Machine-learning estimates, not calculations

orthorhombic CaAg(010) on top of cubic Laves phase ScNi2(110) by ML-estimated r²SCAN+rVV10 => work of separation 2.15 J/m²
face-centered cubic Rh(110) on top of face-centered cubic Pt(111) by ML-estimated r²SCAN+rVV10 => work of separation 4.19 J/m²
tetragonal LaOF(101) on top of trigonal SrMg2Sb2(0001) by ML-estimated r²SCAN+rVV10 => work of separation 0.95 J/m²
R-3 SbI3(0001) on R-3m TlSbTe2(0001) by ML-estimated r²SCAN+rVV10 => work of separation 0.24 J/m²
Cu(111) on B-ended AlB2(0001) (aluminium diboride structure) by ML-estimated r²SCAN+rVV10 (remark: this method has passed no lab check, and failed one on pairs that react) => work of separation 3.16 J/m²
P63/mcm Hf5Ge3(10-11) on I4/mmm VNi3(101) by ML-estimated r²SCAN+rVV10 => work of separation 4.74 J/m²
Pm-3n Nb3Au(110) on F-43m CdS(110) by ML-estimated r²SCAN+rVV10 (remark: this method failed a lab check: work of separation) => work of separation 2.56 J/m²
hexagonal CaAgAs(10-10) on top of trigonal SrMg2N2(0001) by ML-estimated r²SCAN+rVV10 => work of separation 1.19 J/m²
Ca(001) on B-ended MgB2(0001) (aluminium diboride structure) by ML-estimated r²SCAN+rVV10 (remark: this method has passed no lab check, and failed one on pairs that react) => work of separation 3.44 J/m²
tetragonal Hf2Si(211) on top of tetragonal Co2B(110) by ML-estimated r²SCAN+rVV10 => work of separation 4.74 J/m²
anti-ThCr2Si2-type La2BiO2(101) on top of cubic LaRh2(100) by ML-estimated r²SCAN+rVV10 => work of separation 2.12 J/m²
orthorhombic IrGe(001) on top of face-centered cubic Au(100) by ML-estimated r²SCAN+rVV10 => work of separation 2.4 J/m²
cubic Mo3Ge(100) on top of monoclinic ZrS3(001) by ML-estimated r²SCAN+rVV10 (remark: this method failed a lab check: work of separation) => work of separation 2.07 J/m²
rhombohedral perovskite LaCuO3(01-12) on top of sulvanite-type Cu3VSe4(100) by ML-estimated r²SCAN+rVV10 (remark: this method failed a lab check: work of separation) => work of separation 1.15 J/m²
Cmcm NbB(010) on I4/mmm Gd2BiO2(103) by ML-estimated r²SCAN+rVV10 => work of separation 2.61 J/m²
inverse perovskite Ti3InN(100) on top of tetragonal SnO(001) by ML-estimated r²SCAN+rVV10 (remark: this method failed a lab check: work of separation) => work of separation 0.95 J/m²